# Values estimated by a neural network for possibly hypothetical materials (not calculations)

When the a-Ti2Nd2O7/ML MoS2 interface is calculated with ML-r2SCAN with hybrid band edges (remark: a learned potential made the glass; this method failed a lab check; 4f levels left out), the conduction band step from the semiconductor to the insulator is 2.53 eV.
We ran ML-r2SCAN with hybrid band edges on amorphous Zn0.9Ti0.1O1.1 on GaN (remark: a learned potential made the glass; this method failed a lab check) and found that its conduction band step from the semiconductor to the insulator is -0.38 eV.